Neural-network predictions for possibly hypothetical materials (not simulated directly)

Within ML-r²SCAN, Be in Ti at 650 K is found to have a Gibbs energy of GB segregation of -0.38 eV.